These calculated values have been blurred a little, so none is exact

Task: estimate the approximate HSE06 hybrid DFT result for a Ga vacancy paired with an interstitial H atom in monoclinic Ga2O3 (remark: v_Ga–H_i can rearrange into a lower defect; v_Ga can rearrange into a lower defect).
Answer: pairing energy ((V_Ga-H_i)^{2-} formed from V_Ga^{3-} + H_i^{+}, positive if bound) 2.26 eV

Q: What does approximate HSE06 hybrid DFT give for P_i diffusion in SiC [F-43m] (3C, q = +3) (remark: In r2SCAN a form with the displaced host atom further from the guest, or the host further rearranged, lies up to 0.5 eV below the lowest compact form)?
A: The ΔE_m for 3D migration is 2.19 eV.

Q: What does approximate HSE06 hybrid DFT give for Li incorporated on the Al sublattice paired with Li incorporated on the Al sublattice in w-AlN (remark: Li_Al–Li_Al can rearrange into a lower defect)?
A: The pairing energy ((Li_Al-Li_Al)^{-} formed from Li_Al^{-} + Li_Al^{0}, positive if bound) is 0 eV.

Q: What does approximate HSE06 hybrid DFT give for Li incorporated on the Ga sublattice paired with S incorporated on the N sublattice in wurtzite GaN?
A: The pairing energy (neutral defects, positive if bound) is 3.84 eV.

Q: What does approximate HSE06 hybrid DFT give for La incorporated on the Zr sublattice paired with an O vacancy in m-ZrO2?
A: The pairing energy ((La_Zr-V_O)^{2+} formed from La_Zr^{0} + V_O^{2+}, positive if bound) is 0.57 eV.

Q: What does approximate HSE06 hybrid DFT give for Sn migration by the interstitial mechanism in CaF2 [Fm-3m] (fluorite-type, charge 0) (remark: r2SCAN's barrier changed by -0.34 eV from the smaller supercell to the larger, so it may not be converged in the cell's size)?
A: The ΔE_m for 3D migration is 1.25 eV.

Q: What does approximate HSE06 hybrid DFT give for C on B's site next to S on N's site in BN [F-43m] (remark: C_B–S_N(0) can rearrange into a lower defect; C_B–S_N can rearrange into a lower defect)?
A: The pairing energy ((C_B-S_N)^{0} formed from C_B^{-} + S_N^{+}, positive if bound) is 1.49 eV.

Task: estimate the approximate HSE06 hybrid DFT result for Al incorporated on the Zr sublattice paired with Si incorporated on the Hf sublattice in hafnium zirconium oxide (HfZrO4) [Pc] (chemically ordered alloy).
Answer: pairing energy ((Al_Zr-Si_Hf)^{-} formed from Al_Zr^{-} + Si_Hf^{0}, positive if bound) 0.42 eV

Q: What does approximate HSE06 hybrid DFT give for Ge incorporated on the Si sublattice paired with an O vacancy in quartz (SiO2) [P3221]?
A: The E(0/-) - E_VBM is 6.73 eV.

Q: What does approximate HSE06 hybrid DFT give for Zn_i diffusion in SiGe [F-43m] (ordered zinc-blende, q = +2)?
A: The ΔE_m for 3D migration is 0.14 eV.

Q: What does approximate HSE06 hybrid DFT give for P on the In site paired with P on the In site in cubic InP [F-43m]?
A: The pairing energy (Fermi level in the middle of the gap, positive if bound) is 0.42 eV.

Q: What does approximate HSE06 hybrid DFT give for N incorporated on the O sublattice paired with Si incorporated on the Hf sublattice in baddeleyite-type HfO2 (remark: some electrons of N_O–Si_Hf(-3) may be the host's own; some electrons of Si_Hf(-2) may be the host's own)?
A: The pairing energy (Fermi level at the conduction band minimum, positive if bound) is -1.22 eV.

Q: What does approximate HSE06 hybrid DFT give for La incorporated on the Zr sublattice paired with an O vacancy in zircon (ZrSiO4)?
A: The E(-/2-) - E_VBM is 6.57 eV.

Q: What does approximate r2SCAN meta-GGA give for Co migration by the interstitial mechanism in GaP [F-43m] (zinc-blende, charge +1, unpaired electrons: 2)?
A: The ΔE_m for 3D migration is 0.78 eV.

Q: What does approximate HSE06 hybrid DFT give for F incorporated on the O sublattice paired with Ge incorporated on the Al sublattice in α-Al2O3 [R-3c] (remark: some electrons of F_O–Ge_Al(-3) may be the host's own)?
A: The pairing energy ((F_O-Ge_Al)^{3-} formed from F_O^{-} + Ge_Al^{2-}, positive if bound) is 2 eV.

Q: What does approximate HSE06 hybrid DFT give for Al incorporated on the Mg sublattice paired with Sc incorporated on the Mg sublattice in B1 MgO (remark: at or just beyond a band edge in HSE06)?
A: The E(+/0) - E_VBM is 6.36 eV.

Q: What does approximate HSE06 hybrid DFT give for C incorporated on the Si sublattice paired with Mg incorporated on the Si sublattice in beta-Si3N4?
A: The pairing energy (neutral defects, positive if bound) is 2.45 eV.

Q: What does approximate HSE06 hybrid DFT give for Zr incorporated on the In sublattice paired with a native O interstitial in bixbyite In2O3?
A: The E(+/-) - E_VBM is 2.32 eV.

Task: estimate the approximate HSE06 hybrid DFT result for Re incorporated on the Mo sublattice in 2H-MoS2 (remark: the donor level of Re_Mo is probably too deep).
Answer: E(+/0) - E_VBM 1.15 eV

Task: estimate the approximate HSE06 hybrid DFT result for P incorporated on the Se sublattice paired with Ta incorporated on the W sublattice in 2H-WSe2.
Answer: E(-/2-) - E_VBM 0.01 eV

Task: estimate the approximate HSE06 hybrid DFT result for an oxygen divacancy in wurtzite BeO.
Answer: pairing energy ((V_O-V_O)^{0} formed from V_O^{0} + V_O^{0}, positive if bound) 0.21 eV

Q: What does approximate r2SCAN meta-GGA give for Si_i diffusion in zinc sulfide (ZnS) [F-43m] (zinc-blende, q = +4) (remark: In r2SCAN a form with the displaced host atom further from the guest, or the host further rearranged, lies up to 0.5 eV below the lowest compact form)?
A: The ΔE_m for 3D migration is 2.42 eV.

Task: estimate the approximate HSE06 hybrid DFT result for Zn on a lattice site paired with an interstitial Co atom in diamond cubic Si.
Answer: E(+/0) - E_VBM 0.55 eV

Q: What does approximate HSE06 hybrid DFT give for Si on a lattice site paired with Si on a lattice site in diamond-cubic Ge [Fd-3m]?
A: The pairing energy (neutral defects, positive if bound) is 0.56 eV.